Machine-learning estimates, not calculations

film of rhombohedral KNdS2(10-14) on rhombohedral KHoS2(10-14) by ML-predicted r2SCAN+rVV10 → work of separation 1.15 J m⁻²
film of orthorhombic In4Se3(010) on cubic NaBr(110) by ML-predicted r2SCAN+rVV10 → work of separation 0.29 J m⁻²